Machine-learning estimates, not calculations

According to surrogate r²SCAN+rVV10, SrGa$_{4}$ (112) covered by WC (10$\bar{1}$0) has a work of separation of 2.4 J/m².

At the surrogate r²SCAN+rVV10 level, AlSb (110) covered by HoTl (111) (remark: this method failed a lab check: work of separation) shows a work of separation of 1.5 J/m².

At the surrogate r²SCAN+rVV10 level, P63/mmc Zn(0001) on I41md NbAs(101) shows a work of separation of 1.8 J/m².

According to surrogate r²SCAN+rVV10, Pm-3m Pd3Sn(100) on P63mc BeO(10-10) (remark: this method failed a lab check: work of separation) has a work of separation of 1.2 J/m².

According to surrogate r²SCAN+rVV10, YPt$_{3}$ (100) covered by Li (110) has a work of separation of 3.8 J/m².

At the surrogate r²SCAN+rVV10 level, InBi (001) covered by HfC (100) shows a work of separation of 0.7 J/m².

According to surrogate r²SCAN+rVV10, NdSe$_{2}$ (100) covered by RuSe$_{2}$ (100) has a work of separation of 1.1 J/m².

According to surrogate r²SCAN+rVV10, CaAl$_{4}$O$_{7}$ (110) covered by BaSb$_{2}$O$_{6}$ (10$\bar{1}$2) has a work of separation of 2 J/m².

At the surrogate r²SCAN+rVV10 level, Sr$_{3}$V$_{2}$O$_{8}$ (01$\bar{1}$2) covered by NdCd (110) (remark: this method failed a lab check: work of separation) shows a work of separation of 1.5 J/m².

According to surrogate r²SCAN+rVV10, Pr (0001) covered by FeCo (110) has a work of separation of 3.3 J/m².

At the surrogate r²SCAN+rVV10 level, SnS$_{2}$ (0001) covered by Ta$_{2}$C (01$\bar{1}$1) (remark: this method failed a lab check: work of separation) shows a work of separation of 2.5 J/m².

At the surrogate r²SCAN+rVV10 level, Imma BaAg2(011) on C2/m Hf2Te(001) shows a work of separation of 1 J/m².

According to surrogate r²SCAN+rVV10, MnIr (110) covered by α-W (111) has a work of separation of 5 J/m².

According to surrogate r²SCAN+rVV10, LuNbO$_{4}$ (110) covered by Ni$_{3}$C (10$\bar{1}$4) (remark: this method failed a lab check: work of separation) has a work of separation of 1.5 J/m².

According to surrogate r²SCAN+rVV10, ScRh$_{3}$ (111) covered by Cr (111) has a work of separation of 4 J/m².

According to surrogate r²SCAN+rVV10, PbTi$_{3}$O$_{7}$ (001) covered by HfC (100) (remark: this method failed a lab check: work of separation) has a work of separation of 1.8 J/m².